crystal & space group & functional & electrical resistivity at 300 K [micro-ohm cm] \\
\hline
MgSb2 & P-3m1 & ML-PBEsol with spin–orbit coupling & 33.2 \\